Surrogate-model predictions

Compound, Space group, Case, Theory, Remark, Result
rutile TiO₂, P4₂/mnm, carbon-indium pair (C_O–In_Ti), ML-estimated hybrid DFT (HSE06), shallow levels aren't counted, (5+/3+) level relative to the valence band maximum 2.14 eV
β-Ga₂O₃, -, lithium-sodium pair (Li_Ga–Naᵢ), ML-estimated hybrid DFT (HSE06), shallow levels aren't counted, (0/−) level's depth below the conduction band minimum 3.1 eV
β-Si₃N₄, P6₃/m, beryllium-magnesium pair (Be_Si–Mg_Si), estimated hybrid DFT (HSE06), -, "complex binding energy (neutral defects, > 0 is attractive) 1.29 eV"
wurtzite AlN, P6₃mc, calcium-tin pair (Ca_Al–Sn_Al), surrogate hybrid DFT (HSE06), -, "complex binding energy (Ca_Al⁻ + Sn_Al⁺ ⇌ (Ca_Al–Sn_Al)⁰, > 0 is attractive) 0.53 eV"
quartz (SiO₂), P3₂21, rhenium-lithium pair (Re_Si–Liᵢ), ML-hybrid DFT (HSE06), shallow levels aren't counted, (2+/+) level relative to the valence band maximum 3.03 eV
InGaZnO₄ (indium gallium zinc oxide), P2/m, "hafnium-phosphorus pair (Hf_In–P_O), ordered alloy phase", ML-estimated hybrid DFT (HSE06), -, "complex binding energy (neutral defects, > 0 is attractive) 1.27 eV"
monoclinic HfO₂, P2₁/c, vacancy-nickel pair (v_Hf–Niᵢ), ML-estimated hybrid DFT (HSE06), -, "complex binding energy (v_Hf⁰ + Niᵢ²⁺ ⇌ (v_Hf–Niᵢ)²⁺, > 0 is attractive) 2.57 eV"
Al₂O₃ (aluminum oxide), C2/m, "vacancy-mediated sulfur diffusion on the oxygen sublattice, θ-phase, q = -2", ML-DFT (r2SCAN), -, migration barrier 4.56 eV
ordered Hf₀.₅Zr₀.₅O₂, Pc, "phosphorus-hafnium pair (P_Hf–Hfᵢ), ordered alloy phase", surrogate hybrid DFT (HSE06), -, "complex binding energy (P_Hf⁻ + Hfᵢ⁺ ⇌ (P_Hf–Hfᵢ)⁰, > 0 is attractive) 2.87 eV"
TaN (tantalum nitride), P6̄m2, "vacancy-mediated lithium diffusion on the tantalum sublattice, WC-type", ML-estimated DFT (r2SCAN), -, migration barrier 2.81 eV
MgO (magnesium oxide), Fm3̄m, "vacancy-mediated selenium diffusion on the oxygen sublattice, rock-salt, q = 0", estimated DFT (r2SCAN), -, migration barrier 4.87 eV
Si₂N₂O, Cmc2₁, fluorine-potassium pair (Fᵢ–Kᵢ), ML-hybrid DFT (HSE06), shallow levels aren't counted, (+/0) level relative to the valence band maximum 0.38 eV